{"formula": "Sr-terminated orthorhombic perovskite-type SrHfO3 (101) covered by Rh (001)", "xc": "ML-r2SCAN+rVV10 with HSE06 band edges", "E_c − E_F at the interface [eV]": 2.73}
{"formula": "PbGeSe2", "sg": "R-3m, rhombohedral", "case": "(10-14) surface", "xc": "ML-r2SCAN+rVV10", "valence band maximum below the vacuum level [eV]": 4.40}
{"formula": "P-3m1 Ag2F(01-11) on Pm-3m VRh3(111)", "xc": "ML-r2SCAN+rVV10", "remark": "this method failed a lab check", "work per unit area to separate the interface into two free surfaces [J/m²]": 2.56}
{"formula": "Mn3Zn2N", "sg": "P4132", "xc": "ML-r2SCAN", "unscreened plasma frequency [eV]": 1.54}
{"formula": "Ru7Ca4Si6", "sg": "Im-3m, cubic", "xc": "ML-r2SCAN", "unscreened plasma frequency [eV]": 2.51}
{"formula": "amorphous In0.19Ge0.15Se0.66", "xc": "ML-r2SCAN+rVV10", "remark": "a learned potential made the glass", "formation energy E_f [eV atom⁻¹]": -0.35}
{"formula": "Nb2SrNi3O9", "sg": "P6_3/m, hexagonal", "xc": "ML-r2SCAN", "remark": "without LO-TO splitting", "highest phonon wavenumber at q = 0 (without LO–TO splitting) [1/cm]": 847}
{"formula": "a-Hf2Sc2O7 on GaAs", "xc": "ML-r2SCAN with hybrid band edges", "remark": "a learned potential made the glass; this method failed a lab check", "conduction band offset (CBO, the insulator minus the semiconductor) [eV]": 2.07}